Learned estimates of DFT results for possibly hypothetical materials:

TaNaSe2 (P3m1), interstitial Na / ML-HSE (remark: further charges may be stable) / transition level above valence band (+1/0): 1.15 eV
interface of GaAs with Al0.875Ga0.125As0.4375P0.5625, (110) orientation, at the in-plane lattice constant of AlP / ML-HSE06 with spin–orbit coupling (remark: this method failed a lab check) / hole barrier from the first layer into the second: 0.94 eV
Cu2ZnGeSe2S2 (Pmn2_1), Mn dopant on a Cu site (Mn_Cu), at the chemical potential limit most favorable to the defect / ML-r²SCAN with HSE06 band edges (remark: further charges may be stable) / formation energy with Fermi level in mid gap: 0.64 eV
Sc17VBi2O31 (P-1) / ML-r²SCAN / predicted band gap: 1.79 eV
tetragonal BaTiO3(100) on top of cubic PbTiO3(110) / ML-r²SCAN+rVV10 with HSE06 band edges / valence offset (film less substrate): -0.56 eV
interface of AlAs0.375P0.625 with ZnSe0.6875Te0.3125, (001) orientation, at the in-plane lattice constant of AlP / ML-HSE06 with spin–orbit coupling (remark: this method failed a lab check) / hole barrier from the first layer into the second: -0.56 eV
Ce6Mg23As (Fm-3m) / ML-r²SCAN / plasma frequency: 1.78 eV
Ga2SbAs3P4N6 (R3m) / ML-r²SCAN, without spin-orbit coupling, averaged at 300 K, over all directions / mean hole mass: 0.69 mₑ
AgB2PS2 (Cmc21), (010) surface / ML-r²SCAN / ionization energy: 5.37 eV
Na3Mo8O18 (C2) / ML-r²SCAN+U / energy of formation: -2.00 eV/atom
amorphous La49Zr33Al18 oxide / ML-r²SCAN (remark: a learned potential made the glass) / static dielectric constant: 22.3
BaSnO3(110) covered by LuPd(110) / ML-r²SCAN+rVV10 (remark: this method failed a lab check) / work of separation: 3.09 J/m²
In0.625Al0.1875Ga0.1875As/Zn0.3125Cd0.6875Se on InP(001) / ML-HSE06 with spin–orbit coupling (remark: this method failed a lab check) / hole barrier from the first layer into the second: 0.72 eV
interface of Zn0.375Cd0.625S0.0625Se0.9375 with In0.1875Al0.8125As0.5Sb0.5, (001) orientation, at the in-plane lattice constant of In0.875Al0.125As / ML-HSE06 with spin–orbit coupling (remark: this method failed a lab check) / hole barrier from the first layer into the second: -0.91 eV
(22-1) Hg2CdSe3 surface (Cc) / ML-r²SCAN+rVV10 / surface energy: 0.38 J/m2
Ti2N on BeTe(001) / ML-r²SCAN with HSE06 band edges (remark: this method failed a lab check) / electron barrier: 1.93 eV
56SnO2–44HfO2 glass (mol%) / ML-r²SCAN (remark: a learned potential made the glass) / static dielectric constant: 16.2
Pd7WSe16 (R-3) / ML-r²SCAN+rVV10 / shear modulus: 27.2 GPa
Ba2In8GaAg8Sn8 (R-3m) / ML-r²SCAN / energy of formation: -0.14 eV/atom
HfZr3 (Pmm2) / ML-r²SCAN / predicted band gap: 0.00 eV
Pnma Sr2Sn(001) on I-42d CaGeN2(110) / ML-r²SCAN+rVV10 with HSE06 band edges / valence offset (film less substrate): 1.94 eV
Al(111) in contact with LiTaO3(10−10) / ML-r²SCAN+rVV10 with HSE06 band edges / electron barrier: 0.71 eV
MoO2(TeO3) (P-62m) / ML-r²SCAN and r²SCAN+rVV10 / static permittivity: 18.8
Mo67Ti18Al15 glass / ML-r²SCAN (remark: a learned potential made the glass) / formation energy: 0.12 eV/atom
Rb4NbO4 (I-4), (112) surface / ML-r²SCAN+rVV10 / surface energy: 0.21 J/m2
YLuO3 (I41/acd) / ML-r²SCANh / static permittivity: 13.4
RuSc/amorphous HfO2 stack, interfacial oxygen 2 nm⁻² / ML-r²SCAN (remark: a learned potential made the glass; this method failed a lab check) / effective work function: 3.63 eV
(103) Rh2AsTe surface (P4mm) / ML-r²SCAN / surface energy: 0.63 J/m2
Pt3Sn(111) in contact with MgWO4(010) / ML-r²SCAN+rVV10 with HSE06 band edges / electron barrier: 1.31 eV
Au3In/ZnSe(001) contact / ML-r²SCAN with HSE06 band edges (remark: this method failed a lab check) / electron barrier: 1.11 eV
TiNb3V8B8C4 (Cmmm) / ML-r²SCAN / predicted band gap: 0.00 eV
ZnMn2WO6 (P1) / ML-r²SCAN+U+rVV10 / energy of formation: -2.04 eV/atom